Estimates, from a fitted model

ML-estimated phononic thermal conductivity [W/m·K]
GaPtLa (P6̄2m) | 2.06
HgSnAg₂Te₄ | 0.51
SiSbS₃ | 2.00
HfSbTe₃ | 0.94
Pt₂AlNb (Fm3̄m) | 2.54
Mg₀.₈₅Sn₀.₁₅Bi₂Te₄ | 0.65
Pt₀.₀₈Nb₀.₇₂CoSb | 3.47
Bi₂ZnSr | 1.17
Nb₀.₆₈Y₀.₁₂CoSb | 3.11
Cu₀.₀₁Bi₂S₁.₂Se₁.₈ | 0.93
CuN₂ | 6.1
LuAuSb | 2.71
YTe₃Ge | 1.48
Se₀.₇₅S₀.₂₅ (P3₁21) | 1.85
MnSr₂Sb₂ | 1.47
AlCa₃P₃ | 2.53